According to ML-r²SCAN+rVV10, a (010) slab of scandium oxychloride (ScOCl) (space group I222, #23) has an E_vac − E_VBM of 8.12 eV. According to ML-r2SCAN, a (010) slab of MoLi2O4 (space group C2/c, #15) has an E_vac − E_VBM of 7.03 eV. At the ML-r2SCAN level, a (010) slab of tin telluride (SnTe) (space group Ama2, #40) shows an E_vac − E_VBM of 4.41 eV. At the ML-r2SCAN level, a (112) slab of Ca2LaAuF8 (space group I4/mmm, #139) shows an E_vac − E_VBM of 5.66 eV. At the ML-r2SCAN level, a (105) slab of SbAsSe3 (space group Pnma, #62) shows an E_vac − E_VBM of 5.33 eV. According to ML-r²SCAN+rVV10, a (101) slab of POBrF2 (space group Pnma, #62) has an E_vac − E_VBM of 7.96 eV. At the ML-r2SCAN level, a (101) slab of MgSe2 (space group Pnnm, #58) shows an E_vac − E_VBM of 5.63 eV. According to ML-r2SCAN, a (12-1) slab of LiSr2Mg2InN4 (space group P21/m, #11) has an E_vac − E_VBM of 3.15 eV. According to ML-r²SCAN+rVV10, a (311) slab of C4H4Br4O4Pb3 (space group Pbcn, #60) has an E_vac − E_VBM of 6.50 eV. At the ML-r2SCAN level, a (201) slab of CuMg2GaSe4 (space group P2221, #17) shows an E_vac − E_VBM of 5.26 eV. At the ML-r2SCAN level, a (100) slab of C9H10NO12Pr (space group P-1, #2) (remark: 4f levels left out) shows an E_vac − E_VBM of 6.51 eV. According to ML-r2SCAN, a (010) slab of PtSnS (space group Pca21, #29) has an E_vac − E_VBM of 5.76 eV. At the ML-r²SCAN+rVV10 level, the (111) surface of Sb20Te3Se25S2 (space group Fddd) shows an E_vac − E_VBM of 5.13 eV. At the ML-r2SCAN level, a (01-12) slab of PaAuO2 (space group R-3m, #166) shows an E_vac − E_VBM of 4.43 eV. According to ML-r2SCAN, the (101) surface of Cd4ZnSe5 (space group I-4) has an E_vac − E_VBM of 5.95 eV. At the ML-r²SCAN+rVV10 level, a (0001) slab of Y6PoO12 (space group R-3, #148) shows an E_vac − E_VBM of 6.26 eV. At the ML-r2SCAN level, a (112) slab of ordered Hg0.5Zn0.5S (space group P-4m2, #115) shows an E_vac − E_VBM of 6.03 eV. At the ML-r2SCAN level, a (111) slab of Na2BeGeS4 (space group C222, #21) shows an E_vac − E_VBM of 5.62 eV. According to ML-r2SCAN, a (01-1) slab of ZnAsPO4 (space group P-1, #2) has an E_vac − E_VBM of 6.78 eV. According to ML-r2SCAN, a (2-1-12) slab of LaRhTeO6 (space group P-31c, #163) has an E_vac − E_VBM of 5.00 eV. According to ML-r2SCAN, a (111) slab of Sm3GaO6 (space group Pm-3, #200) (remark: 4f levels left out) has an E_vac − E_VBM of 5.67 eV. At the ML-r2SCAN level, a (20-21) slab of Ba3Sc3Sn2SbO14 (space group P321, #150) shows an E_vac − E_VBM of 5.21 eV. At the ML-r²SCAN+rVV10 level, a (110) slab of ZnBe2S3 (space group Fdd2, #43) shows an E_vac − E_VBM of 6.65 eV. At the ML-r2SCAN level, a (201) slab of Ca2MgGe2OS6 (space group P-421m, #113) shows an E_vac − E_VBM of 5.71 eV. At the ML-r²SCAN+rVV10 level, a (111) slab of CsAg (space group Fm-3m, #225) shows an E_vac − E_VBM of 2.71 eV. According to ML-r²SCAN+U+rVV10, a (010) slab of lithium ditungstate (Li2W2O7) (space group P-1, #2) has an E_vac − E_VBM of 7.71 eV. According to ML-r2SCAN, the (013) surface of In2CuBr3 (space group Pnma) has an E_vac − E_VBM of 4.91 eV. At the ML-r²SCAN+rVV10 level, a (001) slab of KScS4 (space group P4/nbm, #125) shows an E_vac − E_VBM of 1.28 eV. At the ML-r2SCAN level, a (021) slab of Tl2Cr4H6Se3S7 (space group C2, #5) shows an E_vac − E_VBM of 5.31 eV. According to ML-r2SCAN, a (210) slab of Sr2ErRuO6 (space group Fm-3m, #225) (remark: 4f levels left out) has an E_vac − E_VBM of 4.10 eV. According to ML-r2SCAN, a (001) slab of Tl2BaSnTe4 (space group P-421c, #114) has an E_vac − E_VBM of 4.87 eV. At the ML-r2SCAN level, a (011) slab of C4H4N8 (space group P21/c, #14) shows an E_vac − E_VBM of 6.69 eV.